Machine-learning estimates, not calculations

surrogate r2SCAN+rVV10 predicts that an orthorhombic zinc orthostannate (001) [spinel (100)]/cubic strontium zirconate (110) stack has a W_sep of 1.65 J m⁻². surrogate r2SCAN+rVV10 predicts that a hexagonal cobalt(10-10)/cubic V3Sb(100) stack has a W_sep of 3.93 J m⁻². surrogate r2SCAN+rVV10 gives a tetragonal Nb3Si2(100)/orthorhombic silver thiophosphate (100) stack (remark: this method failed a lab check: work of separation) a W_sep of 2.59 J m⁻². surrogate r2SCAN+rVV10 gives a B2 ErMg(110)/γ′-Cu3Al(100) stack a W_sep of 2.78 J m⁻². surrogate r2SCAN+rVV10 gives a hexagonal NdGa2(10-11)/orthorhombic V3B4(112) stack a W_sep of 2.75 J m⁻². surrogate r2SCAN+rVV10 gives a monoclinic Pt6Si5(001)/hexagonal LaCu2(10-11) stack a W_sep of 2.78 J m⁻². surrogate r2SCAN+rVV10 predicts that a bcc sodium(110)/Td-WTe2(001) stack has a W_sep of 0.74 J m⁻². surrogate r2SCAN+rVV10 gives Pm-3m VTc(100) on F-43m ZnTe(110) (remark: this method failed a lab check: work of separation) a W_sep of 2.26 J m⁻².